Machine-learning estimates, not calculations

At the ML-HSE06 level, the Ni_Ga-F_i pair in wurtzite GaN (space group P63mc) shows an energy gain upon Ni_Ga(-1) + F_i(-1) → Ni_Ga–F_i(-2) of -0.25 eV.

According to ML-HSE06, the nearest-neighbour configuration of Nb substituting for Hf and Si substituting for O in HfO2 (space group Pca21) (remark: shallow levels aren't counted) has a +7/+5 level, VBM-referenced of 1.91 eV.

According to estimated HSE06, Bi in place of one C atom paired with a Ni atom occupying a Si site in 4H-SiC (remark: shallow levels aren't counted) has a +2/+1 transition level relative to the CBM (downward) of 2.89 eV.

According to ML-estimated HSE06, the F_i defect with the Pd_Ge substitutional defect as its nearest neighbour in diamond-cubic Ge (space group Fd-3m) has a binding energy (positive if they attract) (Fermi level at the valence band's top) of 0.49 eV.